Crystal & Symmetry & Theory & Elastic constant (C13) [GPa] \\
\hline
AuIn$_{2}$Sn & #164 & ML-r2SCAN & 47 \\
Mg2Ti10Ir3Pd3Pt2 & P63/mmc & ML-r2SCAN & 111 \\
Mg3Zr2Pb4 & P-3m1 & ML-r2SCAN & 31 \\
VSb & #141 & ML-r2SCAN & 50 \\
LaPd$_{3}$Ge$_{2}$ & #74 & ML-r2SCAN & 99 \\
Ca2ZnSbN & P4/mmm & ML-r2SCAN & 37 \\
Np$_{4}$GaSe$_{2}$Zr & #10 & ML-r2SCAN & 53 \\
Ti$_{3}$TaO$_{8}$ & #115 & ML-r2SCAN & 136 \\
Fe$_{8}$InAg$_{2}$ & #12 & ML-r2SCAN & 91 \\
Sn$_{5}$PSe$_{4}$ & #139 & ML-r²SCAN+rVV10 & 22 \\
YSc$_{2}$Ti$_{9}$Nb$_{3}$In$_{3}$ & #164 & ML-r2SCAN & 60 \\
YCrSbO$_{6}$ & #163 & ML-r²SCAN+U & 110 \\